Approximate values from a learned model for real and hypothetical materials:

With ML-DFT-HSE06, we obtain for N(O) in tetragonal Al₂BiO₄ (P4/nnc) (remark: further charges may be stable) a (0/-) charge transition level above the VBM of 0.9 eV.